Estimated by a model fitted to DFT

zinc-blende cadmium(II) telluride, V_Cd-mediated Nb_Cd diffusion, q=-1 by surrogate DFT-HSE06 => migration barrier 1.52 eV
wurtzite aluminium nitride [P63mc], (K_Al–Sb_Al) defect complex by ML-predicted DFT-HSE06 => binding energy (positive if they attract) (K_Al(-2) + Sb_Al(+2) → K_Al–Sb_Al(0)) 2.05 eV
diamond-cubic germanium, diffusion of interstitial phosphorus, q=+3 by surrogate DFT-HSE06 => migration barrier 1.26 eV
HfZrO4 [Pc], Mn on Hf's site next to interstitial Co, an ordered alloy by estimated DFT-HSE06 (remark: shallow levels aren't counted) => transition level below conduction band (-3/-4) 0.25 eV
diamond cubic Si [Fd-3m], interstitial O next to interstitial vanadium (V, which isn't a vacancy) by ML-DFT-HSE06 (remark: shallow levels aren't counted) => transition level above valence band (+1/0) 1.1 eV
β-gallia, (Cl_O–N_i) defect complex by surrogate DFT-HSE06 => binding energy (positive if they attract) (Cl_O(+1) + N_i(-1) → Cl_O–N_i(0)) 0.6 eV
monoclinic zirconium oxide, (As_Zr–C_O) defect complex by ML-estimated DFT-HSE06 => binding energy (positive if they attract) (As_Zr(+1) + C_O(+4) → As_Zr–C_O(+5)) 1.86 eV
cubic gallium monoarsenide, (B_Ga–Ca_Ga) defect complex by ML-estimated DFT-HSE06 => binding energy (positive if they attract) (between neutral defects) 0.22 eV
argutite (germanium oxide), (Cu_Ge–W_Ge) defect complex by estimated DFT-HSE06 => binding energy (positive if they attract) (Cu_Ge(0) + W_Ge(+2) → Cu_Ge–W_Ge(+2)) 0.6 eV
bixbyite indium sesquioxide, (S_O–F_i) defect complex by ML-estimated DFT-HSE06 (remark: shallow levels aren't counted) => transition level above valence band (+5/+3) 1.01 eV
theta-Al2O3 [C2/m], S on O's site next to Y on Al's site by estimated DFT-HSE06 (remark: shallow levels aren't counted) => transition level below conduction band (+2/+1) 5.05 eV
4H-carborundum, (Mg_Si–Mo_C) defect complex by surrogate DFT-HSE06 => binding energy (positive if they attract) (Fermi level at the conduction band's bottom) 0.89 eV